Every entry in this file is a machine-learned estimate of what the listed functional would return, not a calculated or measured result. Some random noise has been added.

The relaxed work of adhesion obtained with ML-estimated r2SCAN for a layer of Bi(0001) on a substrate of CuAl2-type Ta2Si(101) with H impurities at 1.1e15 cm⁻² sandwiched between them (remark: not checked against measurements) is 0.5 J/m2.
We report the ML-estimated HSE06 neutral complex binding energy for the nearest-neighbour configuration of a single Hf interstitial and Mn at an interstitial site in wurtzite GaN as 1.7 eV.
Result for SiGe, ordered as zinc blende (the real alloy is random) containing the W_Ge substitutional defect and one P atom in place of a host Si atom as nearest neighbours, ML-estimated HSE06 level, binding energy (drop in energy from two distant neutral defects to one neutral pair): about 1.94 eV.
For a system consisting of the Pd interstitial added to a single Be4V defect in Si, the ML-estimated HSE06 trapping energy (energy released when the neutral cluster binds one more neutral interstitial) is 2.45 eV.
ML-estimated r2SCAN+rVV10 predicts the relaxed separation energy per unit area for Au(001)/CuAl2-type Ta2B(101) with N at a coverage of 0.62 ML between film and substrate (remark: this method has passed no lab check, and failed one on pairs that react) to be 1.9 J/m².
The pair binding energy (neutral charge states, negative if unbound) obtained with ML-estimated HSE06 for the 1NN complex of the Cl_P substitutional defect with a single Ta interstitial in InP is about 0.8 eV.
